IrTe₂/Ge(001) / ML-r2SCAN with HSE06 band edges (remark: this method failed a lab check) / Schottky barrier to the conduction band 0.6 eV
junction between In₀.₃₇₅Ga₀.₆₂₅As and GaAs₀.₃₁₂₅P₀.₆₈₇₅ on a (110) GaAs substrate / ML-HSE06+SOC (remark: this method failed a lab check) / electron barrier from the first layer into the second layer 0.4 eV
BiInO₃(010)/cubic ZnS(110) / ML-r2SCAN+rVV10 with HSE06 band edges / hole barrier from the film into the substrate -0.7 eV
R-3m Pt3Te4(0001) on R-3m Bi2Te3(0001) / ML-r2SCAN+rVV10 with HSE06 band edges (remark: this method failed a lab check) / Schottky barrier to the conduction band -0.5 eV
TiNi₂Ga/InGaAs₂(001) / ML-r2SCAN / γ_int 0.7 J m⁻²
K₂CaCuCl₅ (Cmc2₁, #36) / ML-r2SCAN+rVV10 / me* 0.5 m_0
PbZrO₃(001) grown on YOF(011̄2) / ML-r2SCAN+rVV10 (remark: this method failed a lab check) / interfacial work of separation 1.3 J m⁻²
BaSrAl30Si10 (P42/nnm) / ML-r2SCAN / plasma frequency 5.7 eV
YTa4Cd2CoO15 (R3) / ML-HSE06 / estimated band gap 4.0 eV
GaTi on amorphous ZrO2 / ML-r2SCAN (remark: a learned potential made the glass; this method failed a lab check) / effective work function 3.9 eV
Mg₆Ga₃NiBi₂Au₂₁ (P1, #1) / ML-r2SCAN / estimated band gap 0.0 eV
Sr₂NI(0001)/CaAgAs(101̄0) / ML-r2SCAN+rVV10 with HSE06 band edges / hole barrier from the film into the substrate -2.2 eV